ML-r²SCAN gives cubic intermetallic CaW [Pm-3m] a K_0 of 60 GPa.
ML-r²SCAN+rVV10 predicts that a Pd(001) coating on Sr-ended SrSnO3(010) (remark: this method failed a lab check) has an interfacial cleavage energy of 1.12 J m⁻².
an ML model of a dielectric-dependent hybrid + SOC predicts that β-Al0.25In0.5Ga1.25O3/β-In0.25Ga1.75O3 on β-AlGaO3(001) (remark: this method failed a lab check) has a barrier height for holes going from the first layer to the second layer of 0.21 eV.
ML-r²SCAN+D3 predicts that GeTeS glass (atomic ratio Ge:Te:S = 21:57:22) (remark: a learned potential made the glass) has a per-atom formation energy of -0.03 eV per atom.
ML-HSE predicts that monoclinic As2CaCoO7 [P21/c] has an optical permittivity ε_opt of 3.10.
ML-r²SCAN predicts that a neutral ruthenium-site vacancy (VRu) in cubic intermetallic RuGa3 [Pm-3m] (Ru-rich limit) has a formation energy of 1.51 eV.
ML-r²SCAN+rVV10 predicts that orthorhombic AsCdFe3Ir16 [C2221] has a heat of formation of -0.04 eV per atom.
ML-r²SCAN gives monoclinic Li2ZrSe3 (lithium zirconium selenide) [C2/m] (calculated at 300 K) a lattice thermal conductivity without isotope scattering of 1.53 W m-1 K-1.
an ML model of a learned potential predicts that amorphous gallium-arsenic-sulfur (23 at.% Ga, 21 at.% As and 56 at.% S) has a density ρ of 3.28 g/cm3.
ML-r²SCAN+rVV10 with HSE06 band edges gives a sulfur-site vacancy (VS) in hexagonal MoSeS (molybdenum sulfide selenide) [P-6m2] (remark: further charges may be stable) an acceptor ionization energy (0/−1) of 0.77 eV.
ML-r²SCAN predicts that Ru alloyed with Sr (T = 800 K) has a ΔG_seg at grain boundaries of -1.65 eV.
ML-HSE06 + SOC predicts that the In0.0625Al0.5Ga0.4375N–In0.0625Al0.875Ga0.0625N heterointerface, strained to AlN (0001) (remark: this method failed a lab check) has a barrier height for electrons going from the first layer to the second layer of 0.54 eV.
ML-r²SCAN+rVV10 predicts that HgIn4Te3 [Pmn21] has a heat of formation of -0.23 eV per atom.
ML-HSE gives rhombohedral Rb2Cu3ZnF12 (rubidium copper zinc fluoride) [R-3m] an estimated VBM–CBM gap of 0.00 eV.
ML-r²SCAN+rVV10 gives Pm-3m Ti3AlN(110) on C2/c MgGeO3(110) (remark: this method failed a lab check) a work of separation (WoS) of 2.78 J m⁻².
ML-r²SCAN+rVV10 predicts that Na(110) on B-ended AlB2(10−14) (aluminium diboride structure) (remark: this method failed a lab check) has an interfacial cleavage energy of 1.39 J m⁻².